Surrogate-model predictions

{"compound": "HfO2", "space_group": "Pca2_1", "system": "C_Hf–Se_O pair", "method": "ML-HSE06", "remark": "shallow levels aren't counted", "(-5/-6) charge transition level above the VBM [eV]": 5.94}